These calculated values have been blurred a little, so none is exact.

Entry for an In0.625Al0.375As0.875Sb0.125/InP heterostructure, coherently strained to (001)-oriented InP: approximate HSE06 + spin-orbit coupling electron barrier from the first layer into the second = 0.00 eV.
Density functional theory with approximate HSE06 + spin-orbit coupling puts the electron barrier from the first layer into the second for an AlGaN (18.75% Al)/InAlN (6.25% In) heterostructure, coherently strained to (0001)-oriented GaN at about 0.67 eV.
In approximate HSE06 + spin-orbit coupling, the electron barrier from the first layer into the second associated with an InGaAs (6.25% In)/InAlP (37.5% In) heterostructure, coherently strained to (001)-oriented GaAs is 0.03 eV.
With approximate HSE06 + spin-orbit coupling, the electron barrier from the first layer into the second for an In0.625Al0.375As0.375P0.625/InP heterostructure, coherently strained to (110)-oriented InP is about -0.08 eV.
In this work, the electron barrier from the first layer into the second for a Zn0.9375Cd0.0625S0.1875Se0.8125/HgMgS (12.5% Hg) heterostructure, coherently strained to (001)-oriented GaAs at the approximate HSE06 + spin-orbit coupling level is 0.2 eV.
